Predictions of a model fitted to DFT for possibly hypothetical materials

ML-r²SCAN+rVV10 run on glassy W0.41Al0.34Zr0.18Hf0.07O1.951N0.193 (remark: a learned potential made the glass) finished: density = 5.65 g/cm³